Neither calculated nor measured, every value below is a machine-learned model's estimate of what the named method would find. Some random noise has been added.

Here the association energy for neutral defects (positive = bound) for a vacancy of O next to Bi on Ce's site in ceria (CeO2) (Fm-3m) is given by ML-HSE06 as 1.0 eV.
ML-HSE06 puts the binding energy (neutral pair relative to its separate neutral parts, positive if bound) for a single Ru adatom as a nearest neighbour of an adsorbed Cu atom in ML WS$_{2}$ at 1.77 eV.
The ML-HSE06 number for the binding energy (positive if they attract) (between neutral defects) of a complex of vanadium replacing La and interstitial Sc in A-La<sub>2</sub>O<sub>3</sub> is about 2.1 eV.
The E_bind (neutral pair from neutral constituents, isolated defects minus complex) that ML-HSE06 assigns to a boron–aluminum defect pair (B_Ga–Al_i) in beta-Ga2O3 is 1.96 eV.
The ML-HSE06 value of the pairing energy (neutral defects, isolated defects minus complex) for a defect pair of silicon incorporated on the antimony sublattice and a carbon interstitial defect in GaSb is 1.75 eV.
In this work, the pairing energy (positive = bound) for neutral defects for the complex formed by a C-on-Sb substitution and a C-on-Sb substitution in Ga1 Sb1 at the ML-HSE06 level is about -0.4 eV.
In ML-HSE06, the pair binding energy (energy released on pairing) for neutral defects associated with Zr on B's site next to interstitial Ta in cubic BAs (F-43m) is about 1.8 eV.
ML-HSE06 | the copper–chromium complex (Cu(i)–Cr(Zn)) in zinc-blende ZnSe | E_bind (neutral defects, energy released on pairing) | 0.7 eV
The entry for the Cl–N complex (Cl$_{\mathrm{i}}$–N$_{\mathrm{P}}$) in zinc-blende gallium monophosphide records the ML-HSE06 binding energy of the complex for neutral pair from neutral constituents (energy released on pairing) as 0.9 eV.
ML-HSE06 | a H–N defect pair (H_i–N_S) in 2H-MoS2 (P63/mmc, hexagonal) | binding energy (positive if they attract) (between neutral defects) | 3.2 eV
